ML-HSE06 hybrid DFT gives the (110) surface of triclinic Rb7GaP8O24 (#1) (from the bulk band edges) an ionization energy of 6.83 eV. ML-r2SCAN+D3 predicts that Sb28Ga8Te7Se57 glass (remark: a learned potential made the glass) has an estimated E_gap (excl. tail states) of 1.41 eV. ML-r2SCAN meta-GGA predicts that largely disordered BeHf on amorphous ZrO2 (remark: a learned potential made the glass; this method failed a lab check) has an effective metal work function of 3.61 eV. ML-r2SCAN+rVV10 with HSE06 band edges gives P63/mmc WSe2(0001) on P4mm BaTiO3(210) a hole barrier from WSe2 into BaTiO3 of 1.16 eV. ML-r2SCAN meta-GGA gives crystalline Re3Ti on amorphous Al2O3 with 4.5 O/nm² between them (remark: a learned potential made the glass) a W_sep (unrelaxed) of 2.24 J/m^2. ML-r2SCAN meta-GGA gives the (10-110) surface of rhombohedral CaBi2Se4 (#166) an ionization energy of 5.26 eV. ML-r2SCAN+rVV10 gives a stack of two Ta2NiF12 monolayers (remark: this method failed a lab check) a work of separation of 0.289 J/m^2. ML-r2SCAN with HSE06 band edges predicts that a MgLa/AlGaN2(0001) Schottky contact (remark: this method failed a lab check) has an electron injection barrier of 0.84 eV. ML-r2SCAN meta-GGA gives tetragonal Ca5Ce5Ti2Ga2Pd2 (#140) a G of 20.9 GPa. ML-r2SCAN+U gives LiMnO(PO4) (P-1) an estimated band gap of 1.53 eV. ML-RPBE predicts that the (001) surface of monoclinic Pd2SSb (#11) has a carbon adsorption energy calculated with the RPBE functional of 4.09 eV. ML-r2SCAN+rVV10 gives the S_Ba + Ba_S antisite pair in tetragonal BaFe2S4 (#97) (charge: 0) an energy required to interchange two atoms on nearby lattice sites of 4.85 eV.